Estimated by a model fitted to DFT

Compound & Functional & Interface separation energy [J/m^2] \\
\hline
NbC(100) on top of Cu₁₅Si₄(100) & surrogate r2SCAN+rVV10 & 2.31 \\